Within ML-r²SCAN with HSE06 band edges, the Si(110)/RhTe interface (remark: this method failed a lab check) is found to have a barrier height Φ<sub>Bp</sub> of 0.6 eV.
Within ML-r²SCAN with HSE06 band edges, the Ga<sub>2</sub>AsP(110)/Hf<sub>5</sub>Si<sub>3</sub> interface (remark: this method failed a lab check) is found to have a barrier height Φ<sub>Bp</sub> of 0.9 eV.